A fitted model's guesses for materials that may not exist (not simulated directly).

[ML-r²SCAN+U] double perovskite YNMO: heat of formation = -2.88 eV/atom
[an ML model of a dielectric-dependent hybrid + SOC] β-(AlₓGa₁₋ₓ)₂O₃ (x = 0.375)/β-(AlₓGa₁₋ₓ)₂O₃ (x = 0.75) heterojunction on β-In₀.₂₅Ga₁.₇₅O₃(−201) (remark: this method failed a lab check): valence-band offset (β-Al₀.₇₅Ga₁.₂₅O₃ minus β-Al₁.₅Ga₀.₅O₃) = 0.25 eV
[ML-r²SCAN+rVV10] ordered Mg₀.₇₅Zn₀.₂₅Se (space group Pmn2₁, #31), temperature: 300: Tr(κ_L)/3 of the isotopically pure material at 300 K (BTE, r2SCAN functional) = 12.3 W/m·K
[ML-r²SCAN] Y₉Sn₄Se₁₀ (space group Cm, #8): modulus of rigidity = 35.8 GPa
[an ML model of the study of a defect (r²SCAN, against HSE06's band edges)] SiB2CP2 (space group Cmc21), interstitial H (remark: further charges may be stable): defect formation energy at mid-gap under the most favorable growth conditions = 2.49 eV
[ML-RPBE] Hf3Fe6Sb4As (space group Fm-3m), (110) surface: RPBE ΔE_ads(*N) = -1.55 eV
[ML-HSE] Cd2SrIn2O6 (space group Pbcn): heat of formation = -1.62 eV/atom
[ML-r²SCAN+rVV10 with HSE06 band edges] Ta(110)/single-layer GeSe contact (remark: this method failed a lab check): n-SBH = 1.06 eV